Estimated by a model fitted to DFT

Compound & Method & Remark & Work of separation W$_{sep}$ [J/m²] \\
\hline
P4/mmm FePt(101) on Fm-3m HfC(100) & surrogate r²SCAN+rVV10 & - & 2.39 \\
Pd$_3$Te$_2$(110) [Cmcm]/Bi$_4$O$_7$(010) [P$\bar{1}$] interface & surrogate r²SCAN+rVV10 & this method failed a lab check: work of separation & 0.98 \\
orthorhombic perovskite-type lanthanum scandate (010) with a nickel(001) overlayer & surrogate r²SCAN+rVV10 & this method failed a lab check: a work of adhesion's change between two substrates & 1.69 \\
Im-3m Cs(110) on P63/mmc LiO(11-20) & surrogate r²SCAN+rVV10 & this method failed a lab check: work of separation & 0.71 \\